Surrogate-model predictions

compound & theory & remark & ideal work of separation [J m⁻²] \\
\hline
I4/mmm ZrH2(101)/F-43m CdS(100) interface & surrogate r2SCAN+rVV10 & this method failed a lab check: work of separation & 1.73 \\
Fm-3m HfN(100) on P4/mbm Hf3Si2(111) & surrogate r2SCAN+rVV10 & - & 2.64 \\
P63/mmc Ti2GaC(0001)/P42/mnm SnO2(100) interface & surrogate r2SCAN+rVV10 & this method failed a lab check: work of separation & 5.29 \\
Fm-3m VH2(110)/Pm-3m LaPd3(100) interface & surrogate r2SCAN+rVV10 & - & 2.96 \\
I4/mmm ZrH2(101) on Pbcn W2C(010) & surrogate r2SCAN+rVV10 & - & 3.43 \\
Im-3m V(110)/Pnma LaBO3(100) interface & surrogate r2SCAN+rVV10 & this method failed a lab check: work of separation & 1.75 \\
P63/mcm Nb5N6(10-10)/Pm-3n Nb3Te(100) interface & surrogate r2SCAN+rVV10 & - & 4.25 \\
Pm-3m Sc3InN(110)/Fm-3m CaF2(110) interface & surrogate r2SCAN+rVV10 & this method failed a lab check: work of separation & 1.07 \\
Im-3m Fe(110)/P63/mmc Hf3Al3C5(0001) interface & surrogate r2SCAN+rVV10 & - & 3.39 \\
Pnma FeB(210)/Pbca PdSe2(001) interface & surrogate r2SCAN+rVV10 & this method failed a lab check: work of separation & 1.15 \\
Pm-3m HoRh(100)/C2/m In2Ge2O7(010) interface & surrogate r2SCAN+rVV10 & this method failed a lab check: work of separation & 3.41 \\
P63/mmc Cd(0001)/Cmcm BaZnOS(010) interface & surrogate r2SCAN+rVV10 & this method failed a lab check: work of separation & 0.44 \\
Pnma CaZrO3(100)/P-3m1 SnSe2(0001) interface & surrogate r2SCAN+rVV10 & - & 0.5 \\
Sb(0001) on PtSi(011) (MnP structure) & surrogate r2SCAN+rVV10 & this method has passed no lab check, and failed one on pairs that react & 0.88 \\
Fd-3m Bi2Ru2O7(111)/P-62m CaAgAs(0001) interface & surrogate r2SCAN+rVV10 & this method failed a lab check: work of separation & 1.63 \\
Cmcm YGe(010)/Pnma CaZrO3(100) interface & surrogate r2SCAN+rVV10 & this method failed a lab check: work of separation & 1.38 \\
Pm-3m LuMg(111)/P6322 Ni3N(0001) interface & surrogate r2SCAN+rVV10 & - & 4.06 \\
P4/nmm Ta2Se(001)/I4/mmm WSi2(001) interface & surrogate r2SCAN+rVV10 & - & 1.01 \\
I4/mmm TiGa3(112)/P63mc ZnO(10-10) interface & surrogate r2SCAN+rVV10 & this method failed a lab check: work of separation & 1.7 \\
Ru(0001) on MgAl2O4(001) (spinel structure) & surrogate r2SCAN+rVV10 & this method failed a lab check: a work of adhesion's change between two substrates & 1.02 \\
R-3c Al2O3(01-12)/Pnma YAlO3(100) interface & surrogate r2SCAN+rVV10 & - & 1.4 \\
P-3m1 Ta2C(0001) on Fm-3m ScB12(110) & surrogate r2SCAN+rVV10 & - & 5.04 \\
P63/mmc Ti2InN(0001) on Ibam SiS2(100) & surrogate r2SCAN+rVV10 & this method failed a lab check: work of separation & 2.38 \\
P63/mmc AlTi4N3(0001)/P42/mnm TaO2(100) interface & surrogate r2SCAN+rVV10 & - & 4.35 \\